crystal	method	remark	energy of formation (E$_{form}$) [eV per atom]
glassy silicon magnesium oxynitride (Mg/(Si+Mg) = 0.26, N/(N+O) = 0.14)	ML-r2SCAN	a learned potential made the glass	-2.6
glassy Ga$_{0.6}$Se$_{0.36}$Ge$_{0.04}$	ML-r2SCAN+D3	a learned potential made the glass	-0.4
glassy Si$_{0.71}$Y$_{0.22}$Ti$_{0.07}$O$_{1.89}$	ML-r2SCAN	a learned potential made the glass	-3.1
glassy Te$_{0.73}$Sb$_{0.19}$As$_{0.08}$	ML-r2SCAN+D3	a learned potential made the glass	0.1